Approximate values from a learned model:

* Al3InBN5 (space group I-4m2), Fe on In's site: ML-hybrid DFT (HSE06) (remark: further charges may be stable) transition level above valence band (0/-1) 2.57 eV
* AlFeO3 (space group Pnma), (100) surface: ML-r2SCAN+U surface energy 1.53 J/m2